crystalline RhNb on amorphous Al2O3 | ML-r2SCAN (remark: a learned potential made the glass) | unrelaxed work of separation 3.1 J m⁻²
Zr3Si2/GaN(10-10) Schottky junction | ML-r2SCAN with HSE06 band edges (remark: this method failed a lab check) | n-type barrier height 0.8 eV
Sn3ZnHfP3 (P-4m2) | ML-r2SCAN+rVV10 | ΔE_f -0.3 eV/atom
CaCo2C2 (I4/mmm), Ca and Co on each other's sites, charge: 0 | ML-r2SCAN | formation energy of a close antisite pair 6.2 eV
BaAg6Sn2 (P4/mmm), (111) surface | ML-PBEsol | E_surf 0.8 J m⁻²
SrSnO3/CaTiO3 on PbZr0.75Sn0.25O3(001) | an ML model of a dielectric-dependent hybrid with spin–orbit coupling (remark: this method failed a lab check) | band offset VBM(first layer) − VBM(second layer) -0.8 eV
SnCuAsTe (R3m) | ML-PBEsol with spin–orbit coupling | room-temperature resistivity 52 μΩ cm
Mo7CrICl7O16 (I-42m) | ML-r2SCAN+rVV10 | ΔE_f -1.8 eV/atom